Rough figures, taken from calculations and perturbed at random

| compound | space group | system | theory | remark | result |
|---|---|---|---|---|---|
| monoclinic HfO2 | P21/c | single H interstitial paired with a single Ba atom replacing Hf at nearest-neighbour distance | approximate HSE06 | the host may rearrange around Ba_Hf–H_i(+1) | CBM-referenced depth of ε(+1/-1) 3.96 eV |
| α-Al2O3 | - | substitutional Cl on the O sublattice beside Cl in place of one O atom | approximate HSE06 | - | +2/0 charge-state transition energy above the VBM 7.36 eV |
| diamond cubic Si | - | Ge in place of one Si atom next to an extra, interstitial O atom | approximate HSE06 | - | E_B (neutral) 0.09 eV |